According to ML-r²SCAN with HSE06 band edges, Ba-site La (La_Ba) in orthorhombic BaF2 (Pnma) (at the defect's most favorable μ limit) (remark: further charges may be stable) has a defect formation energy at mid-gap of -2.38 eV.

According to ML-r²SCAN with HSE06 band edges, O vacancy in KNaYNbO5 (P4/nmm) (in the growth that favours it most) (remark: further charges may be stable) has a defect formation energy at mid-gap of -0.96 eV.

At the ML-r²SCAN with HSE06 band edges level, O-site C (C_O) in alpha-Li5AlO4 (at the defect's most favorable μ limit) (remark: further charges may be stable) shows a defect formation energy at mid-gap of 3.64 eV.

According to ML-r²SCAN with HSE06 band edges, Ta vacancy in K3TaSe2S2 (Fmm2) (in the growth that favours it most) (remark: further charges may be stable) has a defect formation energy at mid-gap of 1.86 eV.

According to ML-r²SCAN+rVV10 with HSE06 band edges, Ba-site Sr (Sr_Ba) in cubic BaSe (Fm-3m) (at the defect's most favorable μ limit) (remark: further charges may be stable) has a defect formation energy at mid-gap of 0.08 eV.

At the ML-r²SCAN+rVV10 with HSE06 band edges level, Hg vacancy in HgZn3Te4 (R-3) (in the growth that favours it most) (remark: further charges may be stable) shows a defect formation energy at mid-gap of 0.48 eV.

According to ML-r²SCAN with HSE06 band edges, F on O's site in SrSc2O4 (Pnma) (in the growth that favours it most) (remark: further charges may be stable) has a defect formation energy at mid-gap of -1.15 eV.

At the ML-r²SCAN with HSE06 band edges level, S-site Br (Br_S) in tetragonal SrS3 (P-421m) (at the defect's most favorable μ limit) (remark: further charges may be stable) shows a defect formation energy at mid-gap of 1.27 eV.

According to ML-r²SCAN with HSE06 band edges, the Mg self-interstitial (Mg_i) in monoclinic Mg2CuSnC2O6 (Cm) (at the defect's most favorable μ limit) (remark: further charges may be stable) has a defect formation energy at mid-gap of 3.92 eV.

According to ML-r²SCAN with HSE06 band edges, Te-site O (O_Te) in orthorhombic Y3Te4S2N3 (Fddd) (at the defect's most favorable μ limit) (remark: further charges may be stable) has a defect formation energy at mid-gap of 1.98 eV.

At the ML-r²SCAN with HSE06 band edges level, the N self-interstitial (N_i) in monoclinic Mg2NbN3 (C2/c) (at the defect's most favorable μ limit) (remark: further charges may be stable) shows a defect formation energy at mid-gap of 4.04 eV.

At the ML model of the study of a defect (r²SCAN, against HSE06's band edges) level, interstitial H (H_i) in orthorhombic ordered Sn0.75Ge0.25O2 (Immm) (remark: further charges may be stable) shows a formation energy of the defect with the Fermi level at mid-gap, under growth conditions that favour it of -0.49 eV.

At the ML-r²SCAN with HSE06 band edges level, S-site N (N_S) in tetragonal Ag2GaAlS4 (I-4) (at the defect's most favorable μ limit) (remark: further charges may be stable) shows a defect formation energy at mid-gap of 2.31 eV.

According to ML-r²SCAN with HSE06 band edges, interstitial H (H_i) in monoclinic Cu3POSe3 (Cm) (at the defect's most favorable μ limit) (remark: further charges may be stable) has a defect formation energy at mid-gap of 1.41 eV.

According to ML-r²SCAN with HSE06 band edges, a Tm-on-Ni substitution in Bi2Ca3Eu3Ni (Fmm2) (growth conditions most conducive to defect formation) (remark: further charges may be stable) has a defect formation energy at mid-gap of 2.01 eV.

According to ML-r²SCAN with HSE06 band edges, a Mg antisite on the vanadium site (Mg_V) in rhombohedral Mg2AlVO6 (R3) (at the defect's most favorable μ limit) (remark: further charges may be stable) has a defect formation energy at mid-gap of 4.04 eV.

According to ML-r²SCAN+rVV10 with HSE06 band edges, O on As's site in Ga3B3SbAsSe3S3 (Pc) (in the growth that favours it most) (remark: further charges may be stable) has a defect formation energy at mid-gap of 2.69 eV.

At the ML model of the study of a defect (r²SCAN, against HSE06's band edges) level, interstitial Li (Li_i) in monoclinic RhGeS (P21) (remark: further charges may be stable) shows a formation energy of the defect with the Fermi level at mid-gap, under growth conditions that favour it of 0.96 eV.

At the ML model of the study of a defect (r²SCAN, against HSE06's band edges) level, interstitial In (In_i) in monoclinic Sc2Se2S (C2/m) (remark: further charges may be stable) shows a formation energy of the defect with the Fermi level at mid-gap, under growth conditions that favour it of 0.28 eV.

At the ML-r²SCAN+rVV10 with HSE06 band edges level, Te on Cd's site in CdBeTe2 (I-42d) (in the growth that favours it most) (remark: further charges may be stable) shows a defect formation energy at mid-gap of 1.59 eV.

At the ML-r²SCAN+rVV10 with HSE06 band edges level, Hg-site La (La_Hg) in orthorhombic Hg3Se2S (Pban) (at the defect's most favorable μ limit) (remark: further charges may be stable) shows a defect formation energy at mid-gap of 0.81 eV.

According to ML-r²SCAN+rVV10 with HSE06 band edges, S-site N (N_S) in rhombohedral NaCa2CuS3 (R3m) (at the defect's most favorable μ limit) (remark: further charges may be stable) has a defect formation energy at mid-gap of 2.45 eV.

According to ML-r²SCAN with HSE06 band edges, interstitial H (H_i) in monoclinic Ba2Sn3O8 (C2/m) (at the defect's most favorable μ limit) (remark: further charges may be stable) has a defect formation energy at mid-gap of -0.14 eV.

According to ML-r²SCAN with HSE06 band edges, a Ti antisite on the K site in GaKO4Ti (I-4) (growth conditions most conducive to defect formation) (remark: further charges may be stable) has a defect formation energy at mid-gap of 1.74 eV.

At the ML-r²SCAN with HSE06 band edges level, the Te vacancy (V_Te) in cubic ordered Zn0.25Cd0.75Te (P-43m) (at the defect's most favorable μ limit) (remark: further charges may be stable) shows a defect formation energy at mid-gap of 1.83 eV.

According to ML-r²SCAN with HSE06 band edges, the Ga self-interstitial (Ga_i) in orthorhombic Ta6InGaN12 (Pmc21) (at the defect's most favorable μ limit) (remark: further charges may be stable) has a defect formation energy at mid-gap of 0.95 eV.

According to ML-r²SCAN with HSE06 band edges, O-site F (F_O) in monoclinic La5O2NS4 (C2/m) (at the defect's most favorable μ limit) (remark: further charges may be stable) has a defect formation energy at mid-gap of -0.80 eV.

At the ML model of the study of a defect (r²SCAN+rVV10, against HSE06's band edges) level, interstitial Na in Ga4Sb3As (P-43m) (remark: further charges may be stable) shows a formation energy of the defect with the Fermi level at mid-gap, under growth conditions that favour it of 0.74 eV.

At the ML-r²SCAN with HSE06 band edges level, Sn on Cd's site in Na2CdSnS4 (I-42m) (in the growth that favours it most) (remark: further charges may be stable) shows a defect formation energy at mid-gap of 0.55 eV.

At the ML-r²SCAN+rVV10 with HSE06 band edges level, Se-site N (N_Se) in monoclinic Li2In2TeSe3 (C2) (at the defect's most favorable μ limit) (remark: further charges may be stable) shows a defect formation energy at mid-gap of 2.54 eV.

According to an ML model of the study of a defect (r²SCAN, against HSE06's band edges, with one trapped carrier's self-interaction removed), interstitial Cu (Cu_i) in monoclinic GaTaO4 (P2/c) (remark: further charges may be stable) has a formation energy of the defect with the Fermi level at mid-gap, under growth conditions that favour it of 2.12 eV.